Y6Bi2TcS3 in C2/m was studied in ML-r2SCAN+rVV10, where its ε″ (interband, 1.5 eV) equals 11.6.
CoH3 in Pm-3m was studied in ML-r²SCAN, where its ε″ (interband, 1.5 eV) equals 14.1.
Within ML-r²SCAN, Ag2Sn4C in Cmmm is found to have an ε″ (interband, 1.5 eV) of 27.2.
Mg3PtPd in Cmcm was studied in ML-r²SCAN, where its ε″ (interband, 1.5 eV) equals 11.1.